Q: What does ML-r2SCAN meta-GGA give for a-SiO2/(Nb,P)O_x/a-HfO2 (Nb:P = 75:25 in the interlayer) (remark: a learned potential made the glass; this method failed a lab check; the HfO2 is largely crystalline)?
A: The V_th shift is -0.33 V.

Task: estimate the ML-r²SCAN+U result for a (10-11)-oriented surface of FeLaO3 (R-3c, No. 167) (from the bulk band edges).
Answer: E_vac − E_VBM 4.9 eV

Task: estimate the ML-r²SCAN+U result for a (001)-oriented surface of As2CaO10SnZr (P-1, No. 2) (from the bulk band edges).
Answer: E_vac − E_VBM 7.7 eV

Task: estimate the ML-r2SCAN meta-GGA result for the (110) surface of Sr2P3Er (Fmmm).
Answer: work function Φ 3.3 eV

Task: estimate the ML-HSE06 hybrid DFT result for Na2Li4Be3Cl12 (Pmc21).
Answer: predicted E_gap 7.2 eV

Task: estimate the ML-HSE06+SOC result for a GaSb0.9375As0.0625/InAs0.25P0.4375Sb0.3125 heterostructure on a (001) In0.375Al0.625As substrate (remark: this method failed a lab check).
Answer: conduction band offset (InAs0.25P0.4375Sb0.3125 relative to GaAs0.0625Sb0.9375) -0.7 eV

Q: What does ML-r²SCAN+rVV10 give for BiAgTe2 (R3m)?
A: The compression modulus is 46 GPa.

Q: What does ML-r²SCAN with HSE06's shift give for amorphous Mo48La26Si18Ti8 oxide (remark: a learned potential made the glass; this method failed a lab check)?
A: The predicted optical band gap (Tauc) is 4.2 eV.

Q: What does ML-r²SCAN+U give for MgNi9O10 (P-1, No. 2)?
A: The compression modulus is 206 GPa.

Q: What does ML-r2SCAN meta-GGA give for amorphous Al27.7Mg17O48.6N6.6 (remark: a learned potential made the glass)?
A: The total dielectric constant (electronic + ionic) is 9.

Q: What does ML-r²SCAN+rVV10 with HSE06 band edges give for Fm-3m Rb2O(111) on C2/m NiPS3(001)?
A: The valence band offset (Rb2O relative to NiPS3) is 1.3 eV.

Q: What does ML-r2SCAN meta-GGA give for Ge7Mo4O32SrZn4 (P-1, No. 2)?
A: The r2SCAN-BTE orientationally averaged lattice thermal conductivity at 300 K in the isotopically pure limit is 1.8 W/m-K.

Task: estimate the ML-r2SCAN meta-GGA result for BaP4S14Sc2 (P-1, No. 2).
Answer: hole effective mass 2.7 m_e

Task: estimate the ML-r²SCAN+rVV10 result for amorphous Ta72Cu28 oxide (remark: a learned potential made the glass).
Answer: energy of formation -2.7 eV per atom

Task: estimate the ML-r2SCAN meta-GGA result for a (211)-oriented surface of HfMn (P4/nmm, No. 129).
Answer: work function Φ 3.7 eV

Task: estimate the ML-r²SCAN with HSE06's shift result for amorphous gallium-tellurium (26 at.% Ga and 74 at.% Te) (remark: a learned potential made the glass; this method failed a lab check).
Answer: predicted optical band gap (Tauc) 0.7 eV